Estimated by a model fitted to DFT

1. film of hexagonal Zn(10-10) on cubic YPtSb(110): ML-predicted r2SCAN+rVV10 (remark: this method failed a lab check: work of separation) W_sep 1.53 J m⁻²
2. Mo-terminated MoB2(0001) covered by Ru(0001): ML-predicted r2SCAN+rVV10 (remark: this method has passed no lab check, and failed one on pairs that react) W_sep 5.48 J m⁻²
3. ZrSi(111) covered by W(110): ML-predicted r2SCAN+rVV10 (remark: this method has passed no lab check, and failed one on pairs that react) W_sep 4.31 J m⁻²
4. Fm-3m NaCl(110) on Pnma SrZrO3(001): ML-predicted r2SCAN+rVV10 W_sep 1.09 J m⁻²
5. Si-terminated Ti3SiC2(0001) covered by Pt(111): ML-predicted r2SCAN+rVV10 (remark: this method has passed no lab check, and failed one on pairs that react) W_sep 4.7 J m⁻²
6. film of trigonal Sb2Te(0001) on hexagonal Si3N4(0001): ML-predicted r2SCAN+rVV10 (remark: this method failed a lab check: work of separation) W_sep 1.28 J m⁻²
7. TiAl(101) on Na2O(111) (antifluorite structure): ML-predicted r2SCAN+rVV10 (remark: this method failed a lab check: a work of adhesion's change between two substrates) W_sep 0.5 J m⁻²
8. Cmcm NiB(010) on R-3 La4Ti3O12(01-12): ML-predicted r2SCAN+rVV10 (remark: this method failed a lab check: work of separation) W_sep 0.89 J m⁻²